Values estimated by a neural network (not calculations).

nickel(II) selenide (NiSe) [R3m], (101̄4) surface
functional: an ML model of the study of adsorption in HSE06 (starting from r2SCAN+rVV10's structures)
HSE06 adsorption energy of CO: -0.79 eV

In [I4/mmm], dilute Ag solute
functional: ML-r²SCAN
heat of solution with respect to the pure elemental solute: 0.30 eV

Co₂Ti₃CeP₆O₂₄ [P1]
functional: ML-HSE06
estimated VBM–CBM gap: 1.77 eV

TiGe15Se32 [C2]
functional: ML-r2SCANh
estimated VBM–CBM gap: 1.96 eV

MnSc₁₂Hf₃N₁₆ [F4̄3m], Va_N[0], μ_N at the N-rich limit
functional: ML-r²SCAN
formation enthalpy: 3.44 eV

Ga₂AlAs₃ [Cc], Asᵢ
functional: ML-r2SCAN+rVV10 with HSE06 band edges
remark: further charges may be stable
(1+/0) CTL above the VBM: 0.64 eV

NaHF₂(011̄2) (R3̄m)/RbSmO₂(0001) (R3̄m) heterostructure
functional: ML-r2SCAN+rVV10 with HSE06 band edges
remark: 4f levels left out
valence band step from RbSmO₂ to NaHF₂: -7.08 eV

amorphous Al82Sr18 oxynitride with 60% N
functional: ML-r2SCAN with HSE06's shift
remark: a learned potential made the glass; this method failed a lab check
estimated Tauc-plot optical bandgap: 3.79 eV

2L-AlSnI
functional: ML-r2SCAN+rVV10
remark: this method failed a lab check
work of separation W_sep: 0.208 J/m^2

interface between Fe and AlSb(001)
functional: ML-r²SCAN
areal energy density of the interface: 3.36 J/m^2

PuRbNaCl₆ [P3̄1c]
functional: ML-r2SCAN+rVV10
average electron effective mass: 42 m₀

monolayer BiOI contacted by NbN(100)
functional: ML-r2SCAN+rVV10
unrelaxed work of adhesion: 0.69 J/m^2

Au₆CrSc [C2/m]
functional: ML-r²SCAN
formation energy: -0.36 eV per atom

ZrSr₆O₈ [Fm3̄m], Li_Sr
functional: ML-DD-RSH-CAM
remark: further charges may be stable
(0/1−) CTL above the VBM: 2.26 eV

BaSiN₂ [Cmce], Si_N
functional: ML-HSE06
remark: further charges may be stable
(0/1−) CTL above the VBM: 1.98 eV

HfSr₂O₄ [P2₁/c], Va_Sr migration, ion charge: 2, path: the easiest
functional: ML-HSE06 on a learned potential's paths
E_mig: 1.47 eV